These calculated values have been blurred a little, so none is exact

approximate HSE06 hybrid DFT run on monoclinic HfO₂ [P2₁/c, #14], complex formed by Mg incorporated on the Hf sublattice and S incorporated on the O sublattice (MgHf–SO) finished: (2+/0) CTL below the CBM = 3.71 eV
approximate HSE06 hybrid DFT run on beta-Ga2O3 [C2/m], S on O's site next to Sn on Ga's site (remark: S_O–Sn_Ga(+5) may not be converged) finished: (5+/3+) CTL above the VBM = 1.11 eV
approximate HSE06 hybrid DFT run on GaN, complex formed by Mn incorporated on the Ga sublattice and P incorporated on the N sublattice (MnGa–PN) finished: Eb (positive if bound) for neutral pair from neutral constituents = 0.8 eV
approximate HSE06 hybrid DFT run on ZrO₂ [P2₁/c, #14], Mgᵢ diffusion, monoclinic, 2+ charge state finished: migration energy (Em) for three-dimensional transport = 2.42 eV
approximate HSE06 hybrid DFT run on 4H-SiC [P6₃mc, #186], complex formed by F incorporated on the C sublattice and a C monovacancy (FC–VC) (remark: at or just beyond a band edge in HSE06) finished: (4+/3+) CTL above the VBM = 0.35 eV
approximate HSE06 hybrid DFT run on theta-Al₂O₃, complex formed by F incorporated on the O sublattice and N incorporated on the O sublattice (FO–NO) finished: (2+/+) CTL above the VBM = 0.74 eV
approximate HSE06 hybrid DFT run on Si, complex formed by a substitutional Au impurity and Na in an interstitial position (Au_Si–Naᵢ) finished: Eb (positive if bound) for EF at the VBM = -0.15 eV
approximate HSE06 hybrid DFT run on α-quartz SiO2 [P3221], Zr on Si's site next to interstitial K finished: Eb (positive if bound) for neutral pair from neutral constituents = 0.95 eV